Note: every value here is a machine-learned estimate of the named method's result; none was calculated or measured. Some random noise has been added.

The ML-estimated HSE06 functional places the binding energy (positive if they attract) (between neutral defects) for interstitial Au next to interstitial B in Si2N2O (Cmc21) at 3.16 eV.
According to ML-estimated HSE06, the binding energy (drop in energy from two distant neutral defects to one neutral pair) for the boron adatom and a single tungsten adatom on neighbouring sites in ML WS2 equals 3.3 eV.
In the ML-estimated HSE06 description of Ta on the La site adjacent to Pd on the La site in rhombohedral perovskite lanthanum aluminium oxide, the binding energy (positive if they attract) (between neutral defects) is 2.1 eV.
Here the pairing energy for neutral pair from neutral constituents (> 0 is attractive) for a pair made of a Ru interstitial defect and an Au interstitial defect in zinc-blende cadmium telluride is given by ML-estimated HSE06 as 1.35 eV.
The ML-estimated HSE06 data give the E_b (positive if bound) for neutral defects for the Ti–vacancy complex (Ti_i–V_Sb) in gallium antimonide-I as 1.8 eV.
Note on the Mn$_{i}$-N$_{i}$ complex in fluorite cerium(IV) oxide: binding energy E$_{b}$ (neutral defects, energy released on pairing) with ML-estimated HSE06 is 3.4 eV.
Density functional theory with ML-estimated HSE06 puts the binding energy (neutral defects, energy cost of separating the pair) for the Sb–Sr complex (Sb_Zr–Sr_Zr) in ordered Hf0.5Zr0.5O2 (Pc, no. 7, an ordered alloy) at 4.3 eV.
The short answer is that the ML-estimated HSE06 E_b (> 0 is attractive) for neutral pair from neutral constituents for V_O–Pt_Sr in tetragonal strontium titanate (I4/mcm, tetragonal) is 2.0 eV.
Using ML-estimated HSE06, we find that the binding energy of the complex (energy released on pairing) for neutral defects for Mo on Ga's site next to interstitial Ta in zinc-blende GaSb (F-43m) is 2.0 eV.
Q: What is the ML-estimated HSE06 binding energy (positive if they attract) (between neutral defects) for a Cr_i-Ni_i pair in rutile (TiO2)? A: -0.5 eV.
The short answer is that the ML-estimated HSE06 binding energy (positive if they attract) (between neutral defects) for the Si_Hf–Co_i center in m-HfO2 is 2.24 eV.
The ML-estimated HSE06 prediction for the association energy (neutral defects, energy released on pairing) of the (F_P–Fe_In) defect complex in ZB indium(III) phosphide is -0.2 eV.
For the E$_{b}$ (neutral defects, > 0 is attractive) of Fe incorporated on the La sublattice next to P incorporated on the O sublattice (FeLa–PO) in rhombohedral LaAlO$_{3}$ (#167), ML-estimated HSE06 yields 2.8 eV.
The entry for the (Mn_i–Na_i) defect complex in zinc blende BAs records the ML-estimated HSE06 association energy (energy cost of separating the pair) for neutral pair from neutral constituents as 0.9 eV.
ML-estimated HSE06 pairing energy (neutral pair from neutral constituents, energy cost of separating the pair) for Cd on Sn's site next to Pt on Sn's site in alpha-SnO (P4/nmm): -0.01 eV.
ML-estimated HSE06 predicts the pairing energy (energy cost of separating the pair) for neutral pair from neutral constituents for the bismuth-gold pair (Bi_O–Au_In) in cubic indium(III) oxide to be 2.3 eV.
